Estimates for ideal, clean interfaces

crystal, theory, W_sep [J/m2]
cubic HoHg (110) grown on trigonal Ta2N (0001), ML-predicted r²SCAN+rVV10, 3.37
tetragonal Hf3Ge (110) grown on hexagonal Nb2AlC (0001), ML-predicted r²SCAN+rVV10, 4.84
cubic MnO (100) grown on rhombohedral KLaTe2 (01-12), ML-predicted r²SCAN+rVV10, 0.44
cubic AlP (100) grown on tetragonal CaZnF4 (001), ML-predicted r²SCAN+rVV10, 1.78